ML estimates for known or invented materials (not first-principles results):

Compound; Symmetry; Case; Theory; Remark; Result
Ag2CaSnOSe3; Cm; Se vacancy, in the growth that favours it most; ML-r2SCAN+rVV10 with HSE06 band edges; further charges may be stable; formation energy with Fermi level in mid gap 1.39 eV
Hf3Ge2SiO12; C2/c; Cu in an interstitial position; an ML model of the study of a defect (r2SCAN, against HSE06's band edges); further charges may be stable; defect's formation energy in mid-gap, under the growth that favours it 3.79 eV
HgGaSbTe; R3m; H in an interstitial position; an ML model of the study of a defect (r2SCAN+rVV10, against HSE06's band edges); further charges may be stable; defect's formation energy in mid-gap, under the growth that favours it 1.41 eV
SrB2Se4; Cccm; B vacancy, in the growth that favours it most; ML-r2SCAN+rVV10 with HSE06 band edges; further charges may be stable; formation energy with Fermi level in mid gap 1.66 eV